{"compound": "InMoN3", "space_group": "P21/m, no. 11", "system": "native N interstitial (N_i)", "method": "ML-DD-RSH-CAM", "remark": "further charges may be stable", "transition level above valence band (0/-1) [eV]": 1.92}
{"compound": "tungsten sulfide selenide", "space_group": "P-1, no. 2", "system": "antisite S on the W sublattice (S_W)", "method": "ML-r2SCAN+rVV10 with HSE06 band edges", "remark": "further charges may be stable", "transition level above valence band (0/-1) [eV]": 0.82}
{"compound": "MgTiO2F2", "space_group": "Cmmm, no. 65", "method": "ML-r2SCAN", "bulk modulus [GPa]": 153}
{"compound": "CsC8Bi3", "space_group": "P21/m, no. 11", "method": "ML-r2SCAN+rVV10", "shear modulus [GPa]": 36.2}
{"compound": "EuPdGa3", "space_group": "Cmcm, no. 63", "method": "ML-r2SCAN, from the Fermi surface", "mean plasma frequency [eV]": 3.41}
{"compound": "TiCuP2Se2O6", "space_group": "C222", "method": "ML-r2SCAN+U", "hole mass [m_e]": 2.38}
{"compound": "a-Ti-Te-N (19 at.% Te and 7 at.% N, balance Ti)", "method": "ML-r2SCAN", "remark": "a learned potential made the glass; the modulus is about 15% above a fully relaxed glass's", "Young's modulus [GPa]": 98}
{"compound": "MgSi2Se5", "space_group": "P3m1", "system": "(11-20) surface", "method": "ML-r2SCAN+rVV10", "ionization energy [eV]": 5.56}